- Sn4Ag6Al2LaSr2 (R3m): ML-r²SCAN bare conduction-electron plasma energy Ep 3.3 eV